All results below come from a machine-learned surrogate that estimates what the named method would give; none is a calculation or measurement. Some random noise has been added.

Estimated defect-defect binding energy for bismuth on the Se sublattice and the nitrogen-on-Se substitution on neighbouring sites in 1L-MoSe$_2$ (remark: all defects neutral) (ML-estimated HSE06 hybrid DFT): 1.17 eV.
If ML-estimated HSE06 hybrid DFT is used for the (Na_Ge–Ag_i) defect complex in rutile germanium oxide, the resulting association energy (positive means attraction) for neutral defects is 6.2 eV.
Entry for the complex formed by a Be-for-Hf substitution and an Al interstitial in hafnon (HfSiO4): ML-estimated HSE06 hybrid DFT binding energy Eb for neutral defects (energy cost of separating the pair) = 9.9 eV.
In the case of a vanadium-on-Si substitution complexed with a Sb-on-C substitution in 3C-CSi (No. 216), the pairing energy (positive = bound) for neutral defects from ML-estimated HSE06 hybrid DFT is 1.1 eV.
According to ML-estimated HSE06 hybrid DFT, the binding energy (positive = bound) for neutral pair from neutral constituents for the phosphorus-fluorine pair (P_W–F_Se) in 2H-tungsten(IV) selenide equals 2.3 eV.
System: a single ruthenium adatom and a single scandium adatom side by side in 1L-WS$_2$; functional: ML-estimated HSE06 hybrid DFT; defect-pair binding energy (all species neutral, positive for attraction): 2.82 eV.
System: Se on F's site next to interstitial Al in CaF2 (Fm-3m); functional: ML-estimated HSE06 hybrid DFT; E_b for neutral pair from neutral constituents (energy cost of separating the pair): 5.78 eV.
As for the (Ca_C + Pt_C) complex in diamond (C), the Eb (energy cost of separating the pair) for neutral defects with ML-estimated HSE06 hybrid DFT comes out at about 3.1 eV.
For the 1NN complex of hafnium substituting for W with an added zinc atom on top of the layer in 1L-WS$_2$, ML-estimated HSE06 hybrid DFT gives the pair binding energy (neutral charge states, negative if unbound) as 2.05 eV.
Modelling a Ni_{Be}-Se_{O} pair in wurtzite BeO (P63mc) with ML-estimated HSE06 hybrid DFT, one finds that the association energy (positive if bound) for neutral pair from neutral constituents is about 1.5 eV.
The binding energy (neutral pair from neutral constituents, isolated defects minus complex) obtained with ML-estimated HSE06 hybrid DFT for an arsenic-on-nitrogen substitution next to a copper-on-boron substitution in h-boron nitride is 2.64 eV.
We consider Re on W's site next to interstitial S in 2H-WS2 (P63/mmc), for which the ML-estimated HSE06 hybrid DFT binding energy of the complex (positive if bound) for neutral pair from neutral constituents is 0.5 eV.
